Estimates for ideal, clean interfaces

ML-predicted r²SCAN+rVV10 run on Y(0001)/WSi2(101) stack (remark: this method has passed no lab check, and failed one on pairs that react) finished: work of separation = 3.42 J/m²
ML-predicted r²SCAN+rVV10 run on Fe3Al(111)/CaWO4(112) (remark: this method failed a lab check: work of separation) finished: work of separation = 1.07 J/m²
ML-predicted r²SCAN+rVV10 run on Pt2Te3(0001)/SrCO3(001) (remark: this method failed a lab check: work of separation) finished: work of separation = 0.27 J/m²
ML-predicted r²SCAN+rVV10 run on Ni3Sn4(100)/Pt2B(10-10) finished: work of separation = 2.9 J/m²
ML-predicted r²SCAN+rVV10 run on OsAl2(001)/RuTe2(110) finished: work of separation = 2.01 J/m²
ML-predicted r²SCAN+rVV10 run on PdCoO2(01-12)/PtSb(10-10) finished: work of separation = 1.07 J/m²
ML-predicted r²SCAN+rVV10 run on Ir2P(100)/Hf3Si2(111) finished: work of separation = 5.89 J/m²
ML-predicted r²SCAN+rVV10 run on Ir2P(111)/NiS(02-21) finished: work of separation = 2.43 J/m²
ML-predicted r²SCAN+rVV10 run on Ru(0001) on YPO4(100) (zircon structure) (remark: this method failed a lab check: a work of adhesion's change between two substrates) finished: work of separation = 0.94 J/m²
ML-predicted r²SCAN+rVV10 run on TaN(11-20) [P-62m]/ZnF2(101) (remark: this method failed a lab check: work of separation) finished: work of separation = 1.52 J/m²
ML-predicted r²SCAN+rVV10 run on Im-3m Nb(110) on P-43n Ag3PO4(100) (remark: this method failed a lab check: work of separation) finished: work of separation = 3.5 J/m²
ML-predicted r²SCAN+rVV10 run on SrO2(001)/CaHI(001) finished: work of separation = 0.22 J/m²
ML-predicted r²SCAN+rVV10 run on Fm-3m LiF(100) on Pnma AlO2H(100) finished: work of separation = 0.39 J/m²
ML-predicted r²SCAN+rVV10 run on Ca(111)/SrMoO3(110) stack (remark: this method has passed no lab check, and failed one on pairs that react) finished: work of separation = 1.86 J/m²
ML-predicted r²SCAN+rVV10 run on Pm-3m Ti3AlC(100) on I4/mmm In(101) finished: work of separation = 2.21 J/m²
ML-predicted r²SCAN+rVV10 run on ScNi2(111)/Se(10-10) (remark: this method failed a lab check: work of separation) finished: work of separation = 4.15 J/m²
ML-predicted r²SCAN+rVV10 run on Fd-3m LuRh2(111) on R-3 MgTiO3(0001) (remark: this method failed a lab check: work of separation) finished: work of separation = 2.93 J/m²
ML-predicted r²SCAN+rVV10 run on Ce(001)/Al-terminated Ti3AlC2(0001) stack (remark: this method has passed no lab check, and failed one on pairs that react) finished: work of separation = 2.56 J/m²
ML-predicted r²SCAN+rVV10 run on Ge(100)/NaNO3(11-20) finished: work of separation = 0.64 J/m²
ML-predicted r²SCAN+rVV10 run on FeSn(20-21)/MnTe(10-10) (remark: this method failed a lab check: work of separation) finished: work of separation = 0.94 J/m²
ML-predicted r²SCAN+rVV10 run on Pmmn TaNi3(010) on Fm-3m ZrO2(111) (remark: this method failed a lab check: work of separation) finished: work of separation = 2.37 J/m²
ML-predicted r²SCAN+rVV10 run on P21/c Co2Al9(001) on Pm-3m RuAl(100) finished: work of separation = 6.56 J/m²
ML-predicted r²SCAN+rVV10 run on LaP(100)/MgF2(100) finished: work of separation = 0.42 J/m²
ML-predicted r²SCAN+rVV10 run on ZrW2(100)/Ta3I7(001) (remark: this method failed a lab check: work of separation) finished: work of separation = 1.06 J/m²